Formula	Symmetry	System	Theory	Remark	Result
K0.5Ag0.5Sb0.75Nb0.25O3/PbTiO3 on K0.5Ag0.5Ta0.75Sb0.25O3(001)	-	-	an ML model of a dielectric-dependent hybrid + spin-orbit coupling	this method failed a lab check	electron barrier from the first layer into the second 0.8 eV
a-TiAlHfZrOx (Ti:Al:Hf:Zr = 36:34:24:6)	-	-	ML-r2SCAN+rVV10	a learned potential made the glass	formation energy -3.4 eV/atom
monoclinic NiCGd2O6 (0 1 0)	P21/c, #14	from the bulk band edges	ML-HSE06 hybrid DFT	-	ionization energy 7.0 eV
Zr4Te4WSe3O32	P-1	-	ML-r2SCAN+rVV10	-	shear modulus 31 GPa
Zr2Ga–InAs(110) interface	-	-	ML-r2SCAN meta-GGA	-	interface energy -0.3 J/m²
R-3m KLaO2(0001) on F-43m GaAs(100)	-	-	ML-r2SCAN+rVV10	this method failed a lab check	work of separation 0.4 J/m²
orthorhombic Al11KSe17	Cmc21, #36	temperature: 300	ML-r2SCAN meta-GGA	-	mean lattice thermal conductivity with one isotope of each element at 300 K by the Boltzmann equation in r2SCAN 0.8 W/(m K)
Pnma CaMnO3(010) on R-3m Sb2Te2Se(0001)	-	-	ML-r2SCAN+rVV10	this method failed a lab check	work of separation 0.5 J/m²